BaCaSi (Pnma), zinc interstitial; an ML model of the study of a defect (r2SCAN, against HSE06's band edges) (remark: further charges may be stable); ΔHf of the defect at EF = E_VBM + Eg/2 in its most favorable growth limit: 1.03 eV
ReO3-type scandium(III) fluoride, substitutional hafnium impurity at the scandium site, at the defect's most favorable μ limit; ML-r2SCAN with HSE06 band edges (remark: further charges may be stable); formation energy with the Fermi level at midgap: -2.40 eV